Properties predicted by machine learning.

compound; symmetry; functional; result
tetragonal Ni6AlGe; P4/mmm; ML-DFT (r2SCAN); spin polarization ratio at the Fermi energy (absolute value) 70.0 %
Mn3Rh2AuHg2; Pmm2; ML-DFT (r2SCAN); ΔEf with SOC -0.21 eV/atom